These calculated values have been blurred a little, so none is exact.

For the CBO (PbTiO3 − KTaO3) for KTaO3/PbTiO3 on SrTiO3(001) (remark: this method failed a lab check: barrier for electrons), the approximate dielectric-dependent hybrid + SOC value is about -0.2 eV.
Question: For Al in place of Ge or Si at the interface of Si0.5Ge0.5 on Ge(001) (1.55×10¹⁴ per cm²) (remark: the alloy is an ordered stand-in), what is the energy for Ge-site substitution in the second atomic layer of Ge with respect to the main interfacial site in approximate HSE06? Answer: -0.02 eV.
The predicted change in the band discontinuities (Si0.5Ge0.5 minus germanium) for Sn in place of Ge or Si at the interface of Si0.5Ge0.5 on Ge(001) (0.78×10¹⁴ per cm²) (remark: the alloy is an ordered stand-in), using approximate r2SCAN, is about 0.0 eV.
For the binding energy of the complex (> 0 is attractive) for neutral defects of Ta on Zr's site next to Y on Zr's site in monoclinic ZrO2 (P21/c), approximate HSE06 yields 3.7 eV.
The approximate r2SCAN energy for Si-site substitution in the second atomic layer of Si with respect to the main interfacial site for the Si0.5Ge0.5/Si(110) heterostructure with an interfacial Ge or Si atom replaced by Sn (1.19×10¹⁴ cm⁻²) (remark: the alloy is an ordered stand-in) is about -0.03 eV.
The approximate PBE0 value of the (−/2−) defect level above the top of the valence band for N on O's site next to a vacancy of O in monoclinic HfO2 (P21/c) is about 6.5 eV.
We report the approximate r2SCAN interface segregation energy with respect to a bulk-like site in GaAs for Sb substituting for As at the Al0.25Ga0.75As/GaAs(001) heterointerface (0.78×10¹⁴ cm⁻²) as about 0.04 eV.
The approximate r2SCAN functional places the energy barrier for three-dimensional migration for interstitial B (B(i)) diffusion in bixbyite In2O3 (3+ charge state) at about 1.67 eV.
In the approximate r²SCAN+rVV10 with HSE06 band edges description of C2/m Y2Si2O7(110) on P63/mmc InSe(0001), the VBO (Y2Si2O7 − InSe) is -1.81 eV.
The approximate r²SCAN+rVV10 with HSE06 band edges functional places the CBO (ZrO2 − MoO3) for Fm-3m ZrO2(110) on Pnma MoO3(100) at about 3.93 eV.
Estimated energy of an interstitial in Si away from the interface, relative to the main interface site for interfacial H_i in Si0.5Ge0.5/Si(110) (1.19×10¹⁴ cm⁻²) (remark: the alloy is an ordered stand-in) (approximate r2SCAN): about -0.03 eV.
